These calculated values have been blurred a little, so none is exact

Within approximate r2SCAN, Al on Zn moving with a neighbouring V_Zn in the -1 charge state in zinc-blende ZnTe is found to have an activation energy for migration (in all three dimensions) of 1.56 eV. F on O's site next to a vacancy of La in rhombohedral LaAlO3 was studied in approximate HSE06, where its neutral-state association energy equals 5.48 eV.